Throughout this document, values are a machine-learned model's estimates of what the named functional would produce, not calculations or measurements. Some random noise has been added.

System: Cu(001)/N-terminated tungsten carbide-structured TaN(0001) with 1.9 boron atoms per square nanometre between film and substrate (remark: this method has passed no lab check, and failed one on pairs that react); functional: estimated r2SCAN+rVV10; interfacial work of separation: 2.67 J/m^2.
According to estimated r2SCAN meta-GGA, the relaxed interfacial work of separation for an interface holding 0.29 ML of oxygen between Cd(0001) and B-terminated AlB2(0001) (remark: not checked against measurements) equals 0.75 J/m^2.
Modelling a Zn$_\text{Si}$-Hf$_\text{Si}$ pair in zircon-type ZrSiO$_4$ with estimated HSE06 hybrid DFT, one finds that the binding energy (positive if they attract) (between neutral defects) is 0.7 eV.
At the estimated HSE06 hybrid DFT level, the pairing energy for neutral pair from neutral constituents (> 0 is attractive) for the Nb–Se complex (Nb(i)–Se(C)) in diamond (C) is 1.7 eV.
We report the estimated r2SCAN+rVV10 relaxed work of separation (impurity left on the energetically preferred surface) for the interface between Cu(111) and ZrO2-terminated BaZrO3(001) containing 0.60 ML of chlorine (remark: this method failed a lab check: a work of adhesion's change between two substrates) as 0.67 J/m^2.
The estimated HSE06 hybrid DFT number for the pair binding energy (neutral pair from neutral constituents, energy cost of separating the pair) of an interstitial titanium atom adjacent to an interstitial titanium atom in hafnon (hafnium silicate) is 0.48 eV.
For a system consisting of one scandium atom in an interstitial position located at the Si(001)/a-Ta0.7Ga0.3O2.2 boundary (remark: an idealized interface; a learned potential made the glass), the estimated r2SCAN meta-GGA bulk-to-interface transfer energy (dopant energy at the best interface site minus that in the semiconductor) is -4.4 eV.
We report the estimated HSE06 hybrid DFT interstitial-to-cluster binding energy for an extra molybdenum atom between lattice sites trapped by a vacancy whose nearest neighbours include two C in diamond-cubic Ge (Fd-3m, No. 227) (remark: all defects neutral) as 5.26 eV.
Density functional theory with estimated HSE06 hybrid DFT puts the binding energy (positive if they attract) (between neutral defects) for a pair made of Sc-site Mg and O-site Bi in C-type Sc₂O₃ at about 1.79 eV.
Estimated relaxed separation work for the Al(001)/C54-structured TiSi2(111) junction incorporating sulfur impurities at 2.2e14 cm⁻² (remark: this method has passed no lab check, and failed one on pairs that react) (estimated r2SCAN+rVV10): about 1.5 J/m^2.
For the E_bind (neutral defects, energy cost of separating the pair) of the Cu-Ni pair (Cu(Si)–Ni(i)) in zinc blende SiGe (atomically ordered alloy), estimated HSE06 hybrid DFT yields about 1.71 eV.
Using estimated r2SCAN meta-GGA, we find that the segregation energy (best interface site versus semiconductor bulk, negative values favour pile-up) for an extra titanium atom between lattice sites at the a-Al2Si2O7/Ge(001) interface (remark: an idealized interface; a learned potential made the glass) is about -5.67 eV.
Q: What is the estimated HSE06 hybrid DFT binding energy (neutral pair from neutral constituents, positive if bound) for the sodium interstitial neighboring the manganese interstitial in bixbyite In2O3 (Ia-3)? A: -0.2 eV.
